Estimates for ideal, clean interfaces

Calculations on P-6m2 WN(10-10) on Pmmn Ag3Sn(001) with ML-predicted r2SCAN+rVV10 yield a work of separation of 1.06 J/m².